Estimates, from a fitted model

For each compound: ML-estimated relative permittivity; ML-estimated Debye temperature [K]; ML-estimated formation enthalpy [eV/atom]; ML-estimated highest phonon frequency [cm⁻¹]; ML-estimated Young's modulus [GPa]
PbTi$_{0.3}$Hf$_{0.7}$O$_{3}$ = 170 310 -2.66 775 126
AlS = 9 320 -1.22 478 53
PbZr$_{0.51}$Ti$_{0.49}$O$_{3}$ (space group P4mm) = 310 300 -2.61 751 109
Na$_{1.4}$K$_{0.6}$CdH$_{4}$Se$_{2}$O$_{10}$ = 7.0 320 -1.25 1998 47.6
Be$_{0.2}$Mg$_{0.8}$O = 10 930 -3.11 683 301
BaCo$_{2}$P$_{2}$S$_{8}$ (space group R$\bar{3}$) = 10 260 -0.82 600 48.7
K$_{0.96}$Ag$_{0.04}$N$_{3}$ = 5.6 280 0.05 2038 27.0
ErCd$_{4}$B$_{3}$O$_{10}$ = 12 370 -2.29 1285 105
MgSiW$_{2}$O$_{9}$ = 11 420 -2.55 1130 134
Tb$_{0.7}$Eu$_{0.3}$SbO$_{4}$ = 13 420 -2.68 787 171
KGaAs$_{2}$S$_{7}$ = 10 210 -0.51 464 27.9
CrC$_{4}$NO$_{10}$ (space group P6$_{2}$22) = 4.7 340 -1.25 2101 36.4
CaZrSe$_{3}$ = 34 260 -1.80 257 72
Yb$_{2}$NdGaAg$_{2}$O$_{7}$ = 18 330 -2.61 667 131
NdTaS$_{4}$ = 22 270 -1.64 404 79
Cs$_{3}$InAl$_{3}$P$_{5}$ = 11 240 -0.72 464 45.7